SnNb2 (Imma) / ML-DFT-r2SCAN / T_vis of a 10 nm film: 18.6 %
Y10B2Br15 (P-1) / ML-r2SCAN+rVV10 / elastic tensor component C13: 15 GPa
SrMgZr2N4 (Cmcm) / ML-DFT-r2SCAN / cell volume per atom: 13.5 Å³ per atom
BaPtGa (P2_13) / ML-DFT-r2SCAN / reflectivity (550 nm): 46.7 %
Sn2CdI6 (P-31m) / ML-r2SCAN+rVV10 / electron eff. mass (ab plane): 0.41 m_0
LaFeSbO6 (P-31c) / ML-r2SCAN+U shifted to the HSE06 gap / absorption coefficient at 589 nm from direct transitions: 9.3 per μm
Ga(010) coating on Mo-terminated Mo3Si(110) (A15 structure) / ML-r2SCAN+rVV10 (remark: this method failed a lab check) / wetting angle: 0 deg
BaBeCl4 (Pnma) / ML-DFT-r2SCAN / magnetic moment: 0.000 μ_B/atom